Within ML-DFT (r2SCAN), V3Ru2 (space group #123) is found to have a Poisson ratio of 0.321. Within ML-DFT (r2SCAN), BaNiAlSi2 (space group #44) is found to have a Poisson ratio of 0.233. ZnRuPd (space group #69) was studied in ML-DFT (r2SCAN), where its Poisson ratio equals 0.338. Within ML-DFT (r2SCAN), HfTi2AlN (space group #63) is found to have a Poisson ratio of 0.220. Within ML-r2SCAN+rVV10, Lu3ScTe2S10 (space group #52) is found to have a Poisson ratio of 0.262. NH4SbO2 (space group #14) was studied in ML-r2SCAN+rVV10, where its Poisson ratio equals 0.263. La2HfZn3Ga4 (space group #115) was studied in ML-DFT (r2SCAN), where its Poisson ratio equals 0.265. NaCeP2O7 (space group #62) was studied in ML-r2SCAN+U, where its Poisson ratio equals 0.291. Y2Pd3Zn (space group #194) was studied in ML-DFT (r2SCAN), where its Poisson ratio equals 0.344. Sr2ZrNi3Si4 (space group P-4m2) was studied in ML-DFT (r2SCAN), where its Poisson ratio equals 0.270. UGa3C3 (space group #194) was studied in ML-DFT (r2SCAN), where its Poisson ratio equals 0.209. Within ML-DFT (r2SCAN), BaPdZnGa2 (space group #38) is found to have a Poisson ratio of 0.313. Within ML-DFT (r2SCAN), Zr5GaSb3 (space group #193) is found to have a Poisson ratio of 0.247. Within ML-DFT (r2SCAN), BaCd3Zn2 (space group #99) is found to have a Poisson ratio of 0.323. Within ML-r2SCAN+U, CaGd2VO6 (space group #1) is found to have a Poisson ratio of 0.305. MgNi2WO6 (space group #146) was studied in ML-DFT (r2SCAN), where its Poisson ratio equals 0.291. Sc2Mg5Ag5 (space group Pmmm) was studied in ML-DFT (r2SCAN), where its Poisson ratio equals 0.304. Mn2AsPPd10 (space group #47) was studied in ML-DFT (r2SCAN), where its Poisson ratio equals 0.364. Y2Ni2Ir (space group #71) was studied in ML-DFT (r2SCAN), where its Poisson ratio equals 0.381. Within ML-DFT (r2SCAN), CuRuF6 (space group #15) is found to have a Poisson ratio of 0.248. Within ML-r2SCAN+rVV10, C24H12I4N2 (space group P21) is found to have a Poisson ratio of 0.311. Within ML-DFT (r2SCAN), Y2Pt4InNb3 (space group #115) is found to have a Poisson ratio of 0.375. Mg2Ti10NbNi5Au2 (space group #123) was studied in ML-DFT (r2SCAN), where its Poisson ratio equals 0.331. Sc4AlGa7Au4 (space group Pmm2) was studied in ML-DFT (r2SCAN), where its Poisson ratio equals 0.296. Within ML-DFT (r2SCAN), CrNiRuZn (space group #119) is found to have a Poisson ratio of 0.316. Within ML-DFT (r2SCAN), Mg5Pt2Sb (space group #140) is found to have a Poisson ratio of 0.341. TiVZn4 (space group #123) was studied in ML-DFT (r2SCAN), where its Poisson ratio equals 0.266. ReFe6 (space group Cmcm) was studied in ML-DFT (r2SCAN), where its Poisson ratio equals 0.322. Ca3PdAs4 (space group Immm) was studied in ML-r2SCAN+rVV10, where its Poisson ratio equals 0.287. AuTi2S4 (space group #44) was studied in ML-DFT (r2SCAN), where its Poisson ratio equals 0.331. Within ML-DFT (r2SCAN), HfCr7Ni8Ir7 (space group #123) is found to have a Poisson ratio of 0.261. Within ML-DFT (r2SCAN), Al5C4O (space group #71) is found to have a Poisson ratio of 0.236.